# Learned estimates of DFT results for possibly hypothetical materials (not calculations)

MnTa on an a-ZrO2 substrate, with 7 O/nm² at the interface
functional: ML-DFT (r2SCAN)
remark: a learned potential made the glass
unrelaxed work of separation: 3.09 J/m^2

largely disordered Sc3V on an a-HfSiO4 substrate, with 7 O/nm² at the interface
functional: ML-DFT (r2SCAN)
remark: a learned potential made the glass
unrelaxed work of separation: 2.61 J/m^2

Ga3Hf on amorphous ZrO2 with 7 O/nm² between them
functional: ML-DFT (r2SCAN)
remark: a learned potential made the glass
unrelaxed work of separation: 3.42 J/m^2

YPb on an a-SiO2 substrate
functional: ML-DFT (r2SCAN)
remark: a learned potential made the glass
unrelaxed work of separation: 1.18 J/m^2

Au3Ca on an a-ZrO2 substrate
functional: ML-DFT (r2SCAN)
remark: a learned potential made the glass
unrelaxed work of separation: 1.75 J/m^2

crystalline W3MoN4 on an a-HfO2 substrate
functional: ML-DFT (r2SCAN)
remark: a learned potential made the glass
unrelaxed work of separation: 1.74 J/m^2

crystalline Au3V on an a-Al2O3 substrate
functional: ML-DFT (r2SCAN)
remark: a learned potential made the glass
unrelaxed work of separation: 1.17 J/m^2

tantalum trialuminide on an a-SiO2 substrate
functional: ML-DFT (r2SCAN)
remark: a learned potential made the glass
unrelaxed work of separation: 0.75 J/m^2

ReY on an a-Al2O3 substrate
functional: ML-DFT (r2SCAN)
remark: a learned potential made the glass
unrelaxed work of separation: 3.01 J/m^2

crystalline AgMo on an a-HfO2 substrate, with 7 O/nm² at the interface
functional: ML-DFT (r2SCAN)
remark: a learned potential made the glass
unrelaxed work of separation: 2.52 J/m^2

PdTi on an a-ZrO2 substrate, with 2 O/nm² at the interface
functional: ML-DFT (r2SCAN)
remark: a learned potential made the glass
unrelaxed work of separation: 3.80 J/m^2

crystalline ScTaN2 on an a-HfO2 substrate
functional: ML-DFT (r2SCAN)
remark: a learned potential made the glass
unrelaxed work of separation: 2.25 J/m^2

W3Ag on an a-HfO2 substrate
functional: ML-DFT (r2SCAN)
remark: a learned potential made the glass
unrelaxed work of separation: 1.48 J/m^2

Al3Pb on amorphous HfO2
functional: ML-DFT (r2SCAN)
remark: a learned potential made the glass
unrelaxed work of separation: 1.48 J/m^2

IrRh on an a-ZrO2 substrate
functional: ML-DFT (r2SCAN)
remark: a learned potential made the glass
unrelaxed work of separation: 1.81 J/m^2

largely disordered HfPb on an a-Al2O3 substrate
functional: ML-DFT (r2SCAN)
remark: a learned potential made the glass
unrelaxed work of separation: 1.49 J/m^2